Properties predicted by machine learning for materials that may not exist (not first-principles results)

According to ML-r2SCAN+rVV10, Fm-3m Pt(111) on Pm-3m LaAlO3(110) (remark: this method failed a lab check) has a work of separation of 1.5 J/m².
According to ML-HSE06, Na3Lu(PO4)2 (C2/m) has an electronic permittivity of 2.6.
According to ML-HSE06 + spin-orbit coupling, the In0.375Al0.3125Ga0.3125P/MgS heterojunction, pseudomorphic on Si0.375Ge0.625(001) (remark: this method failed a lab check) has a hole barrier from the first layer into the second of 2.0 eV.
According to ML-HSEsol, Hg2SiO4 (Pnma) has a formation energy of -1.4 eV per atom.